# Surrogate-model predictions for possibly hypothetical materials (not calculations)

Task: estimate the ML-r²SCAN result for paired Ce-on-Ni and Ni-on-Ce antisites in CeNi2 [Fd-3m, #227] (charge: 0).
Answer: antisite pair formation energy (nearby sites) 1.7 eV

Q: What does ML-r²SCAN give for Ni and V on each other's sites in VFe4Ni3 [Immm] (charge: 0)?
A: The antisite pair formation energy (nearby sites) is -0.1 eV.

Task: estimate the ML-r²SCAN result for paired Pt-on-Mg and Mg-on-Pt antisites in B2Mg2PtRh5 [P4/mbm, #127] (charge: 0).
Answer: antisite pair formation energy (nearby sites) 1.7 eV

Q: What does ML-r²SCAN give for paired Pr-on-Mo and Mo-on-Pr antisites in BMoO9Pr3 [Pmm2, #25] (charge: 0)?
A: The antisite pair formation energy (nearby sites) is 4.3 eV.

Task: estimate the ML-r²SCAN result for Lu and Cu on each other's sites in CuLu2O4 [Fd-3m] (charge: 0).
Answer: antisite pair formation energy (nearby sites) 1.3 eV

Task: estimate the ML-r²SCAN+rVV10 result for paired La-on-Te and Te-on-La antisites in LaTe3 [Cmcm, #63] (charge: 0).
Answer: antisite pair formation energy (nearby sites) 2.1 eV

Task: estimate the ML-r²SCAN result for paired Pd-on-V and V-on-Pd antisites in PdVY [Pnma, #62] (charge: 0).
Answer: antisite pair formation energy (nearby sites) 0.8 eV

Task: estimate the ML-r²SCAN result for Rh and In on each other's sites in InRhVO6 [Cmcm] (charge: 0).
Answer: antisite pair formation energy (nearby sites) 0.5 eV

Q: What does ML-r²SCAN+rVV10 give for Hg and Mg on each other's sites in MgHgSnS4 [Imma] (charge: 0)?
A: The antisite pair formation energy (nearby sites) is 0.0 eV.

Q: What does ML-r²SCAN give for Mg and Sc on each other's sites in Sc4Mg3Cu [Im-3m] (charge: 0)?
A: The antisite pair formation energy (nearby sites) is 0.3 eV.

Task: estimate the ML-r²SCAN+rVV10 result for paired La-on-Ba and Ba-on-La antisites in Ba3La2O6 [P-3m1, #164] (charge: 0).
Answer: antisite pair formation energy (nearby sites) 0.0 eV

Q: What does ML-r²SCAN give for paired Ta-on-Ti and Ti-on-Ta antisites in N2TaTi [Cm, #8] (charge: 0)?
A: The antisite pair formation energy (nearby sites) is -0.2 eV.

Q: What does ML-r²SCAN give for Pd and Te on each other's sites in NiPdTe6 [R-3] (charge: 0)?
A: The antisite pair formation energy (nearby sites) is 1.3 eV.

Task: estimate the ML-r²SCAN result for paired V-on-Si and Si-on-V antisites in SiV3 [Pnma, #62] (charge: 0).
Answer: antisite pair formation energy (nearby sites) 2.0 eV

Q: What does ML-r²SCAN give for Ag and Hf on each other's sites in HfAg2P2 [P-31m] (charge: 0)?
A: The antisite pair formation energy (nearby sites) is 2.3 eV.

Task: estimate the ML-r²SCAN result for Al and Sc on each other's sites in Sc3AlO6 [R-3] (charge: 0).
Answer: antisite pair formation energy (nearby sites) 1.1 eV

Task: estimate the ML-r²SCAN result for paired U-on-C and C-on-U antisites in C3Cr2U2 [C2/m, #12] (charge: 0).
Answer: antisite pair formation energy (nearby sites) 6.4 eV

Q: What does ML-r²SCAN give for paired Ga-on-Nb and Nb-on-Ga antisites in Ga4Nb [Pmn2_1, #31] (charge: 0)?
A: The antisite pair formation energy (nearby sites) is 2.4 eV.

Task: estimate the ML-r²SCAN+rVV10 result for Si and K on each other's sites in KSi2As3 [C2/c] (charge: 0).
Answer: antisite pair formation energy (nearby sites) 3.0 eV

Task: estimate the ML-r²SCAN result for paired Fe-on-Li and Li-on-Fe antisites in FeLi2O4 [Fd-3m, #227] (charge: 0).
Answer: antisite pair formation energy (nearby sites) 1.8 eV

Task: estimate the ML-r²SCAN+U result for In and Pd on each other's sites in In12Ni4As2Pd9O40 [I23] (charge: 0).
Answer: antisite pair formation energy (nearby sites) 0.5 eV

Q: What does ML-r²SCAN give for paired K-on-Al and Al-on-K antisites in Al4In2K3Na3S6Te6 [P-1, #2] (charge: 0)?
A: The antisite pair formation energy (nearby sites) is 2.4 eV.

Task: estimate the ML-r²SCAN result for paired Ir-on-Ti and Ti-on-Ir antisites in IrS6Sr2Ti [I4/m, #87] (charge: 0).
Answer: antisite pair formation energy (nearby sites) 0.6 eV

Task: estimate the ML-r²SCAN result for paired Al-on-Ga and Ga-on-Al antisites in AlGa3 [I-4, #82] (charge: 0).
Answer: antisite pair formation energy (nearby sites) 0.0 eV

Q: What does ML-r²SCAN give for paired In-on-Hf and Hf-on-In antisites in Hf3InN [Pm-3m, #221] (charge: 0)?
A: The antisite pair formation energy (nearby sites) is 2.3 eV.

Q: What does ML-r²SCAN+U give for paired Cd-on-As and As-on-Cd antisites in AsCdO3 [Pnma, #62] (charge: 0)?
A: The antisite pair formation energy (nearby sites) is 2.5 eV.

Q: What does ML-r²SCAN give for paired Sn-on-Rh and Rh-on-Sn antisites in EuRhSn [Pnma, #62] (charge: 0)?
A: The antisite pair formation energy (nearby sites) is 1.6 eV.

Task: estimate the ML-r²SCAN+rVV10 result for Cl and O on each other's sites in B2H6ClCuO7 [P21/c] (charge: 0).
Answer: antisite pair formation energy (nearby sites) 2.2 eV

Task: estimate the ML-r²SCAN+U result for paired P-on-Mg and Mg-on-P antisites in MgO7P2V [P2_1/c, #14] (charge: 0).
Answer: antisite pair formation energy (nearby sites) 4.9 eV

Q: What does ML-r²SCAN+rVV10 give for paired Li-on-In and In-on-Li antisites in BeInLiMg3S6 [P-1, #2] (charge: 0)?
A: The antisite pair formation energy (nearby sites) is 0.8 eV.

Task: estimate the ML-r²SCAN result for paired Pt-on-V and V-on-Pt antisites in PtV3 [Pm-3n, #223] (charge: 0).
Answer: antisite pair formation energy (nearby sites) 0.9 eV

Q: What does ML-r²SCAN give for Nb and Te on each other's sites in CsNbTeO6 [Imma] (charge: 0)?
A: The antisite pair formation energy (nearby sites) is 1.2 eV.